Surrogate-model predictions for possibly hypothetical materials (not calculations).

amorphous Ge75Ti22Nb3 oxide was studied in ML-r²SCAN+rVV10 (remark: a learned potential made the glass), where its per-atom formation energy equals -2.1 eV/atom.
amorphous Si46Fe33P21 oxynitride with 30% N was studied in ML-r²SCAN+rVV10 (remark: a learned potential made the glass), where its per-atom formation energy equals -2.0 eV/atom.
amorphous Hf52Sr44Zr4 oxide was studied in ML-r²SCAN+rVV10 (remark: a learned potential made the glass), where its per-atom formation energy equals -3.6 eV/atom.
Within ML-r²SCAN+rVV10, melt-quenched amorphous ZrO₂–P₂O₅–ZnO (53.7 mol% ZrO₂, 22 mol% P₂O₅, 24.4 mol% ZnO) (remark: a learned potential made the glass) is found to have a per-atom formation energy of -2.9 eV/atom.
amorphous In13Ge11Si76 was studied in ML-r²SCAN+rVV10 (remark: a learned potential made the glass), where its per-atom formation energy equals 0.2 eV/atom.
melt-quenched amorphous TiO₂-TeO₂ (molar ratio 88:12) was studied in ML-r²SCAN+rVV10 (remark: a learned potential made the glass), where its per-atom formation energy equals -3.0 eV/atom.
amorphous Mn48Al26Nb21B5 oxynitride with 16% N was studied in ML-r²SCAN+rVV10 (remark: a learned potential made the glass), where its per-atom formation energy equals -2.3 eV/atom.
Within ML-r2SCAN meta-GGA, a-Co₇₅B₁₇Ta₈ (remark: a learned potential made the glass) is found to have a per-atom formation energy of 0.0 eV/atom.